Predictions of a model fitted to DFT for real and hypothetical materials

tetragonal Sr2InPt4Sb3 (P-4m2) by ML-r2SCAN meta-GGA -> absorptive part ε_2 of the interband dielectric function averaged from 800 to 2500 nm 24.0
Ba2Pd6InTi (C2/m) by ML-r2SCAN meta-GGA -> absorptive part ε_2 of the interband dielectric function averaged from 800 to 2500 nm 25.3